Surrogate-model predictions

crystal	functional	remark	work of separation W$_{sep}$ [J m⁻²]
Pnma Cr3C2(100) on Fd-3m Si(110)	ML-predicted r²SCAN+rVV10	this method failed a lab check: work of separation	3.5